These calculated values have been blurred a little, so none is exact

{"compound": "4H-silicon carbide", "system": "fluorine in an interstitial position neighboring silicon-site magnesium", "method": "approximate HSE", "complex binding energy (positive = bound) for EF at the VBM [eV]": 1.58}
{"compound": "α-aluminum oxide", "system": "aluminum-site lanthanum neighboring oxygen-site fluorine", "method": "approximate HSE", "complex binding energy (positive = bound) for neutral defects [eV]": 0.75}
{"compound": "polar orthorhombic hafnia", "space_group": "#29", "system": "hafnium-site titanium neighboring hafnium-site strontium", "method": "approximate HSE", "complex binding energy (positive = bound) for Sr_Hf′′ + Ti_Hf^{×} -> (Sr_Hf–Ti_Hf)′′ [eV]": 0.47}
{"compound": "diamond cubic silicon", "system": "zinc at a substitutional site neighboring selenium at a substitutional site", "method": "approximate HSE", "complex binding energy (positive = bound) for EF at the VBM [eV]": 1.75}
{"compound": "ordered Hf0.5Zr0.5O2", "space_group": "#7", "system": "hafnium-site lanthanum neighboring oxygen-site fluorine, an ordered alloy", "method": "approximate HSE", "complex binding energy (positive = bound) for F_O^{×} + La_Hf′ -> (F_O–La_Hf)′ [eV]": 0.41}
{"compound": "quartz (silicon dioxide)", "space_group": "#154", "system": "silicon-site magnesium neighboring silicon-site magnesium", "method": "approximate HSE", "remark": "Mg_Si–Mg_Si can rearrange into a lower defect; the host may rearrange around Mg_Si(0)", "complex binding energy (positive = bound) for neutral defects [eV]": 4.39}
{"compound": "wurtzite AlN", "space_group": "P63mc", "system": "Hf on Al's site next to S on N's site", "method": "approximate HSE", "complex binding energy (positive = bound) for neutral defects [eV]": 1.06}